## Ca3MnI3 (space group #11)
ML-DFT-HSE06 results
estimated band-gap energy: 1.01 eV